Bi2CaBa2 (space group Cmc21, #36), C incorporated on the Bi sublattice | ML-r²SCAN+rVV10 with HSE06 band edges (remark: further charges may be stable) | (0/+) level relative to the valence band maximum: 0.2 eV
GdBa2SbO6 (space group P3121, #152) | ML-r2SCAN | formation enthalpy: -2.9 eV per atom
SnIn3V3Mg7N14 (space group P-1, #2), (01-1) surface, from the bulk band edges | ML-HSE06 | ionization energy: 5.3 eV
Pm-3m TbMg(100) on Cmcm YSi(010) | ML-r²SCAN+rVV10 (remark: this method failed a lab check) | W_sep: 1.8 J m-2
tetragonal TeO2(100) on a cubic CaO(100) substrate | ML-r²SCAN+rVV10 with HSE06 band edges | hole barrier from TeO2 into CaO: -0.3 eV
a-Hf25.9La9.6O61.3N3.2 | ML-r²SCAN+rVV10 (remark: a learned potential made the glass) | modulus of elasticity in tension: 123 GPa
Zn2Ag2La (space group I4/mmm, #139), (001) surface | ML-r2SCAN | electron work function: 3.4 eV
Y4Mg8Ge (space group Fd-3m, #227) | ML-r2SCAN | average linear thermal expansivity at T = 300 K: 15 10⁻⁶/K
GaCuZn5 (space group Pa-3, #205) | ML-r2SCAN | bulk modulus: 92 GPa
NbRuLiNaO6 (space group Pc, #7) | ML-r2SCAN | ε(0): 57
SbAsO3 (space group P21/c), V on As's site | ML-HSE06 (remark: further charges may be stable) | (0/+) level relative to the valence band maximum: 1.8 eV
InSbSi2Te6 (space group P312) | ML-HSE06 | predicted bandgap: 0.8 eV
TaSn5SbAu3 (space group P31m, #157) | ML-r2SCAN | ωp: 4.1 eV
AlGaCu2Te4 (space group I-4, #82), F incorporated on the Te sublattice, growth conditions giving the lowest defect formation energy | ML-r²SCAN+rVV10 with HSE06 band edges (remark: further charges may be stable) | formation energy (EF = Eg/2): 2.6 eV
CaHfO3/NaSbO3 grown on Ca0.5Pb0.5TiO3(001) | an ML model of a dielectric-dependent hybrid+SOC (remark: this method failed a lab check) | electron barrier from CaHfO3 into NaSbO3: -3.8 eV
Th2CoN3 (space group Immm, #71) | ML-r2SCAN | predicted bandgap: 0.0 eV